Calculated results with some random noise added

According to approximate r2SCAN, the Ca_Al–V_Al complex in the -4 charge state in Al2O3 (θ-phase) (remark: r2SCAN's barrier changed by +0.33 eV from the smaller supercell to the larger, so it may not be converged in the cell's size) has an activation energy for migration (along [0 1 0]) of 2.74 eV.
At the approximate HSE06 level, F_N–V_N pair with charge +3 in BN (zinc-blende) (remark: The guest and the vacancy have formal charges of one sign, so they may repel, and be kept together only by the definition) shows an energy barrier for diffusion (excluding formation) (in all three dimensions) of 5.42 eV.
According to approximate r2SCAN, Li atom at an interstitial site [+1] in BAs (F-43m) (zinc-blende) has a migration enthalpy (in all three dimensions) of 1.19 eV.
According to approximate r2SCAN, Mn(i) [+2] in zinc-blende GaAs (unpaired electrons: 5) has an energy barrier for diffusion (excluding formation) (in all three dimensions) of 0.31 eV.
At the approximate HSE06 level, the Ti interstitial, q = 0 in silicon (unpaired electrons: 2) shows a migration barrier (in all three dimensions) of 1.87 eV.
At the approximate r2SCAN level, interstitial Ru atoms carrying total charge +1 in HfO2 (monoclinic, unpaired electrons: 1) shows a migration energy (within the (1 0 0) plane) of 3.07 eV.
According to approximate r2SCAN, the Ca interstitial in the +2 charge state in WSe2 (P63/mmc) (bulk 2H) (remark: r2SCAN's barrier changed by -0.26 eV from the smaller supercell to the larger, so it may not be converged in the cell's size) has a rate-limiting migration barrier (within the (0 0 1) plane) of 1.62 eV.
According to approximate HSE06, Sn migration by the vacancy mechanism in CaF2 (Fm-3m) (fluorite-type, on Ca's site, paired with a vacancy of Ca, charge 0) has a rate-limiting migration barrier (in all three dimensions) of 1.98 eV.
According to approximate r2SCAN, La migration by the vacancy mechanism in AlAs (F-43m) (zinc-blende, on Al's site, paired with a vacancy of Al, charge -3) has an energy barrier for diffusion (excluding formation) (in all three dimensions) of 2.84 eV.
According to approximate r2SCAN, interstitially diffusing Si in charge state +4 in BeO (P63mc) (wurtzite) (remark: In r2SCAN another form that isn't compact lies up to 0.5 eV below the one that the barrier counts from) has a kinetic barrier to long-range diffusion (within the (0 0 1) plane) of 2.79 eV.
According to approximate HSE06, Ni migration by the interstitial mechanism in In2O3 (Ia-3) (bixbyite, charge +2, unpaired electrons: 2) has a migration barrier (in all three dimensions) of 1.04 eV.
At the approximate r2SCAN level, vacancy-mediated Ag diffusion in Ti (P63/mmc) (hcp, on Ti's site, paired with a vacancy of Ti) shows a migration enthalpy (within the (0 0 1) plane) of 0.98 eV.